According to ML-r²SCAN+rVV10 with HSE06 band edges, a film of Ta(110) on Ti-terminated tetragonal perovskite-structured PbTiO3(100) has a Schottky barrier to the conduction band of 0.3 eV. At the ML-DFT-r2SCAN level, tetragonal LaSbS4 [I4_1/a, #88] shows a hole effective mass mp* of 1.5 mₑ. According to ML-DFT-r2SCAN, the (100) surface of LaCoS [F-43m] (from the bulk band edges) has an E_vac − E_VBM of 3.3 eV. According to ML-r²SCAN with HSE06's shift, amorphous Bi41Si32Al27 oxide (remark: a learned potential made the glass; this method failed a lab check) has a predicted Tauc gap of 4.0 eV. According to ML-DFT-HSE06, O_i in orthorhombic TiGeO4 [Pmn2_1, #31] (remark: further charges may be stable) has an acceptor level (0/-1) above Ev of 2.3 eV. At the ML-r²SCAN+rVV10 level, glassy 66.7HfO2-22.7Ta2O5-10.7Y2O3 (mol%) (remark: a learned potential made the glass) shows an E_form of -3.5 eV per atom. According to ML-r²SCAN+rVV10, NiAl(110) on TiAl-ended Ti3AlN(001) (antiperovskite structure) (remark: this method failed a lab check) has a work of separation of 3.0 J m-2. According to ML-DFT-r2SCAN, orthorhombic AlBe2AgS4 [Pna2_1, #33] has a K0 of 82 GPa. At the ML-DFT-r2SCAN level, monoclinic Ga5In4Zn15Mg6 [Pm, #6] shows a shear modulus of 24 GPa. According to ML-r²SCAN+rVV10, rhombohedral Mg3YAsP2 [R-3m, #166] has a hole effective mass mp* of 0.5 mₑ. At the ML-DFT-r2SCAN level, RaO2 [I4/mmm] shows a hole effective mass mp* of 2.7 mₑ. According to ML-r²SCAN+rVV10 with HSE06 band edges, Te vacancy in RaTe3 [P-421m] (in the growth that favours it most) (remark: further charges may be stable) has an E_form (EF at midgap) of 0.9 eV. At the ML-r²SCAN+rVV10 level, a film of cubic KCl(110) on hexagonal Nb3Te4(10-10) (remark: this method failed a lab check) shows a work of separation of 0.5 J m-2. At the ML-r²SCAN+rVV10 level, orthorhombic TiBeCs2S4 [Fddd, #70] shows an isotope-pure κph at T = 300 K, averaged over directions (BTE, r2SCAN) of 1.1 W/(m·K). At the ML-r²SCAN+rVV10 with HSE06 band edges level, a film of Cu(001) on Ga2O3(11−20) (corundum type) shows a Schottky barrier to the conduction band of 0.8 eV. At the ML-DFT-r2SCAN level, orthorhombic Mo3Bi2Nb18Mn(130) [Cmcm, #63] shows a workfunction of 3.8 eV. According to ML-DFT-r2SCAN, tetragonal RuIr6Ga3In5Sc [P4mm, #99] has a shear modulus of 77 GPa. According to ML-DFT-r2SCAN, one nickel and one iron atom with their lattice sites swapped in tetragonal NiFe4 [I4/m, #87] (charge: 0) has a formation energy of a pair of neighbouring anti-site defects of -0.1 eV. At the ML-DFT-r2SCAN level, orthorhombic In2Cd4As3F5 [Amm2, #38] shows an optical dielectric constant calculated with r2SCAN of 7.4. At the ML-r²SCAN+U level, monoclinic W2K4SeS3O16 [Pc, #7] shows a ΔEf of -1.9 eV per atom. At the ML-DFT-HSE06 level, glassy Sb24Ge23Si7S46 (remark: a learned potential made the glass) shows a predicted gap without tail states of 1.9 eV. According to ML-DFT-r2SCAN, LiCa2PtN2 [P42/mnm] has a K0 of 88 GPa. According to ML-r²SCAN+rVV10, orthorhombic CdSiAsP(101) [I2_12_12_1, #24] has an E_vac − E_VBM of 5.1 eV. According to ML-r²SCAN+rVV10, a film of tetragonal PrSF(001) on cubic C(100) (remark: this method failed a lab check) has a work of separation of 1.8 J m-2. According to ML-DFT-r2SCAN, tetragonal Al2Rh2Y [P4/nmm, #129] has a predicted band gap of 0.0 eV. According to ML-DFT-r2SCAN, orthorhombic RuW3Al4(112) [Pmmm, #47] has a workfunction of 4.7 eV. According to ML-RPBE, the (221) surface of Fe2Pt13 [P-1] has a N adsorption energy (RPBE) of 0.4 eV. At the ML-r²SCAN with HSE06 band edges level, Si_Ga in cubic NbGaBa2O6 [Fm-3m, #225] (remark: further charges may be stable) shows a donor level (+1/0) above Ev of 4.1 eV. At the ML-DFT-r2SCAN level, rhombohedral ordered In0.5Ga0.5BiB2O6 [R-3c, #167] shows an optical dielectric constant calculated with r2SCAN of 4.0. According to ML-HSE06+SOC, the Al0.125In0.875P/ZnTe0.8125S0.1875 interface on a (001) GaSb substrate (remark: this method failed a lab check) has a conduction band lineup (ZnS0.1875Te0.8125 measured from In0.875Al0.125P) of 0.6 eV. At the ML-HSE06+SOC level, the Ge/Mg0.75Hg0.25S interface on a (001) GaAs substrate (remark: this method failed a lab check) shows a valence band lineup (Ge measured from Hg0.25Mg0.75S) of 2.2 eV. According to ML-r²SCAN+rVV10, Fm-3m Li3Sb(110) on P2/c GdTaO4(001) (remark: this method failed a lab check) has a work of separation of 1.0 J m-2.